Exercise 4. Use the fact that the ML-estimated thermal conductivity of Bi1.82Sb0.18Se3 is 0.62 W m⁻¹ K⁻¹.
Keep in mind that the ML-estimated Debye temperature θ_D of Co₃La₃As₃Se₂O₇ is 310 K.
Recall that the ML-estimated elastic stiffness constant C12 of AlCd9AgSe3S8 is 56 GPa.
Among its properties, cubic Li₀.₈Tl₀.₂Cu₃TiSe₄ (P4̄3m) has an ML-estimated band gap of 1.5 eV.
The room-temperature ML-estimated Poisson coefficient of H₇C₅OS₃ comes to 0.29.
Take the ML-estimated shear modulus G of Ga₂ZnSc₄Se₆S₄ to be 30.1 gigapascals.
- BiInNi₂La₂: ML-estimated average atomic volume ~ 23 Å³
Datasheet — MnSbS3 (C2/m)
ML-estimated room-temperature thermal conductivity ........ 0.64 W/m·K